# Predictions of a model fitted to DFT

orthorhombic K₃AgO₂ (space group Ibam, orthorhombic), point defect Mg_K by ML-r²SCAN with HSE06 band edges (remark: further charges may be stable) -> transition level ε(1+/0) measured from the VBM 2.24 eV
monoclinic C₈H₁₈N₄O₆ (space group P2₁/c, monoclinic), point defect La_C by ML-hybrid DFT (HSE06) (remark: further charges may be stable) -> transition level ε(1+/0) measured from the VBM 2.37 eV
tetragonal MgInAsSe (space group P4₂/mmc, tetragonal), point defect Se_As by ML-hybrid DFT (HSE06) (remark: further charges may be stable) -> transition level ε(1+/0) measured from the VBM 1.23 eV
monoclinic Au₃SnP₇ (space group P2₁/m, monoclinic), point defect Hᵢ by ML-r²SCAN with HSE06 band edges (remark: further charges may be stable) -> transition level ε(1+/0) measured from the VBM 0.42 eV
Ag2(NO3)I (space group P212121), N vacancy by ML-hybrid DFT (HSE06) (remark: further charges may be stable) -> transition level ε(1+/0) measured from the VBM 0.68 eV
rhombohedral copper aluminum oxide (space group R3̄m, rhombohedral), point defect Ni_Cu by ML-r²SCAN with HSE06 band edges (remark: further charges may be stable) -> transition level ε(1+/0) measured from the VBM 0.97 eV
triclinic sodium orthoplumbate (space group P1̄, triclinic), point defect N_O by ML-r²SCAN with HSE06 band edges (remark: further charges may be stable) -> transition level ε(1+/0) measured from the VBM 1.56 eV
trigonal YHfN₂F (space group P3̄m1, trigonal), point defect F_N by ML-r²SCAN with HSE06 band edges (remark: further charges may be stable) -> transition level ε(1+/0) measured from the VBM 2.47 eV
monoclinic Ca₄AlNbO₈ (space group P2₁/c, monoclinic), point defect v_Nb by ML-r²SCAN with HSE06 band edges (remark: further charges may be stable) -> transition level ε(1+/0) measured from the VBM 1.08 eV
orthorhombic Sr₂InAlO₅ (space group Cmc2₁, orthorhombic), point defect v_O by ML-DD-RSH-CAM (remark: further charges may be stable) -> transition level ε(1+/0) measured from the VBM 4.30 eV
triclinic Ca₄P₆O₁₉ (space group P1̄, triclinic), point defect S_O by ML-DD-RSH-CAM (remark: further charges may be stable) -> transition level ε(1+/0) measured from the VBM 2.83 eV
orthorhombic Hg₂GeO₄ (space group Fddd, orthorhombic), point defect F_O by ML-hybrid DFT (HSE06) (remark: further charges may be stable) -> transition level ε(1+/0) measured from the VBM 2.31 eV
Zn3YAlSe6 (space group R3), Al on Y's site by ML-r²SCAN with HSE06 band edges (remark: further charges may be stable) -> transition level ε(1+/0) measured from the VBM 0.19 eV
monoclinic Nd₂OSe₂ (space group P2₁/c, monoclinic), point defect v_Se by ML-DD-RSH-CAM (remark: further charges may be stable; 4f levels left out) -> transition level ε(1+/0) measured from the VBM 2.64 eV
cubic carbon (space group Fd3̄m, cubic), point defect Hᵢ by ML-r²SCAN with HSE06 band edges (remark: further charges may be stable) -> transition level ε(1+/0) measured from the VBM 1.48 eV
rhombohedral praseodymium aluminate (space group R3̄c, rhombohedral), point defect Alᵢ by ML-r²SCAN with HSE06 band edges (remark: further charges may be stable; 4f levels left out) -> transition level ε(1+/0) measured from the VBM 5.23 eV
rhombohedral aluminum carbide (space group R3̄m, rhombohedral), point defect Si_Al by ML-hybrid DFT (HSE06) (remark: further charges may be stable) -> transition level ε(1+/0) measured from the VBM 2.20 eV
Ti3O3N2 (space group Cmcm), Cr on Ti's site by ML-hybrid DFT (HSE06) (remark: further charges may be stable) -> transition level ε(1+/0) measured from the VBM 0.70 eV
orthorhombic Cu₂CdSiS₄ (space group Pmn2₁, orthorhombic), point defect Cr_Cu by ML-r²SCAN with HSE06 band edges (remark: further charges may be stable) -> transition level ε(1+/0) measured from the VBM 1.05 eV
cubic TiPtGe (space group F4̄3m, cubic), point defect Sb_Ge by ML-hybrid DFT (HSE06) (remark: further charges may be stable) -> transition level ε(1+/0) measured from the VBM 1.54 eV
tetragonal K₂MgH₄ (space group I4/mmm, tetragonal), point defect Sc_Mg by ML-r²SCAN with HSE06 band edges (remark: further charges may be stable) -> transition level ε(1+/0) measured from the VBM 3.00 eV
CdSiAsP (space group Cc), Nb on Si's site by ML-r²SCAN with HSE06 band edges (remark: further charges may be stable) -> transition level ε(1+/0) measured from the VBM 0.61 eV
RbAuSnTe3 (space group Ibam), Sn on Au's site by ML-hybrid DFT (HSE06) (remark: further charges may be stable) -> transition level ε(1+/0) measured from the VBM 0.83 eV
orthorhombic manganese telluride (space group Pnma, orthorhombic), point defect Nd_Mn by ML-hybrid DFT (HSE06) (remark: further charges may be stable; 4f levels left out) -> transition level ε(1+/0) measured from the VBM 1.48 eV
orthorhombic Ba₂Ge (space group Pnma, orthorhombic), point defect Lu_Ba by ML-hybrid DFT (HSE06) (remark: further charges may be stable) -> transition level ε(1+/0) measured from the VBM 0.32 eV
monoclinic Ca₄Nb₂O₉ (space group P2₁/c, monoclinic), point defect Sm_Ca by ML-r²SCAN with HSE06 band edges (remark: further charges may be stable; 4f levels left out) -> transition level ε(1+/0) measured from the VBM 4.41 eV
LaYSc2O6 (space group P42mc), interstitial H by ML-DD-RSH-CAM (remark: further charges may be stable) -> transition level ε(1+/0) measured from the VBM 4.73 eV
orthorhombic Tl₂MoO₆ (space group Pbca, orthorhombic), point defect Nb_Mo by ML-hybrid DFT (HSE06) (remark: further charges may be stable) -> transition level ε(1+/0) measured from the VBM 0.81 eV
tetragonal AgMg₂InSe₄ (space group I4̄2m, tetragonal), point defect Al_Mg by ML-r²SCAN+rVV10 with HSE06 band edges (remark: further charges may be stable) -> transition level ε(1+/0) measured from the VBM 2.17 eV
rhombohedral HgB$_4$As$_4$Se (space group #160), Sc at the Hg position by ML-hybrid DFT (HSE06) (remark: further charges may be stable) -> transition level ε(1+/0) measured from the VBM 1.37 eV
NaAcP2S6 (space group P-1), interstitial Na by ML-r²SCAN+rVV10 with HSE06 band edges (remark: further charges may be stable) -> transition level ε(1+/0) measured from the VBM 2.95 eV
tetragonal Cd₂SnGeP₄ (space group I4̄, tetragonal), point defect Sb_Sn by ML-r²SCAN with HSE06 band edges (remark: further charges may be stable) -> transition level ε(1+/0) measured from the VBM 1.28 eV